Machine-learning estimates, not calculations

estimated HSE06 hybrid DFT predicts that a defect pair of a substitutional F impurity at the O site and a substitutional Zn impurity at the Zr site in monoclinic zirconium oxide has a pair binding energy (Fermi level in the middle of the gap, > 0 is attractive) of 0.91 eV.
ML-predicted r2SCAN meta-GGA gives Ge migration by the interstitial mechanism in ZnSe [F-43m] (zinc-blende, charge +1) a migration barrier of 0.58 eV.
ML-estimated HSE06 hybrid DFT gives a defect pair of a substitutional Sb impurity at the La site and a substitutional Sc impurity at the La site in rhombohedral lanthanum aluminum oxide [R-3c, no. 167] (remark: shallow levels aren't counted) an ε(3+/2+) − Ev of 0.03 eV.
ML-estimated r2SCAN meta-GGA gives vacancy-assisted diffusion of substitutional Fe on Hf sites in polar orthorhombic hafnium dioxide (q = 0) a migration barrier of 3 eV.
ML-predicted HSE06 hybrid DFT predicts that a defect pair of a substitutional Fe impurity at the Zr site and a substitutional Si impurity at the O site in HZO (HfZrO4) [Pc, no. 7] (chemically ordered alloy) (remark: shallow levels aren't counted) has an ε(1−/2−) − Ev of 3.56 eV.
estimated HSE06 hybrid DFT gives a defect pair of a substitutional Ni impurity at the Ga site and the Ga self-interstitial in β-gallia a pair binding energy (Fermi level at the host's own trapped hole's level, > 0 is attractive) of -0.08 eV.
ML-HSE06 hybrid DFT gives Sn on C's site next to Sr on C's site in C [Fd-3m] (remark: shallow levels aren't counted) an ε(0/1−) − Ev of 4.41 eV.
estimated HSE06 hybrid DFT predicts that Sc on Al's site next to interstitial H in α-Al2O3 [R-3c] has a pair binding energy (neutral pair from neutral constituents, > 0 is attractive) of 0.25 eV.
ML-HSE06 hybrid DFT predicts that a defect pair of an interstitial Li atom and an interstitial N atom in quartz (silicon dioxide) [P3_221, no. 154] (remark: shallow levels aren't counted) has an ε(3+/2+) − Ev of 0.2 eV.
surrogate HSE06 hybrid DFT predicts that a defect pair of a substitutional Al impurity at the Mo site and a substitutional O impurity at the S site in molybdenite (molybdenum(IV) sulfide) [P6_3/mmc, no. 194] has a pair binding energy ((Al_Mo–O_S)^{2-} from Al_Mo^{2-} + O_S^{0}, > 0 is attractive) of 0.35 eV.
surrogate HSE06 hybrid DFT predicts that Ag on In's site next to interstitial H in InGaZnO4 [P2/m] (an ordered alloy) has a pair binding energy ((Ag_In–H_i)^{1+} from Ag_In^{0} + H_i^{1+}, > 0 is attractive) of 0.48 eV.
estimated HSE06 hybrid DFT gives a defect pair of a substitutional Sc impurity at the Si site and a substitutional Y impurity at the Si site in sinoite (disilicon dinitride oxide) a pair binding energy ((Sc_Si–Y_Si)^{2-} from Sc_Si^{1-} + Y_Si^{1-}, > 0 is attractive) of -0.64 eV.